Surrogate-model predictions for known or invented materials:

compound & space group & theory & remark & result \\
\hline
orthorhombic IrNiVTa & No. 47 & ML-DFT (r2SCAN) & without LO-TO splitting & highest-frequency Γ mode without LO–TO splitting 260 cm^-1 \\
In0.3125Ga0.6875As0.4375P0.5625/Al0.5625Ga0.4375As0.5625P0.4375 on Ge(110) & - & ML-HSE06 + SOC & this method failed a lab check & valence band offset ΔEv (positive if lower in Al0.5625Ga0.4375As0.5625P0.4375) 0.3 eV \\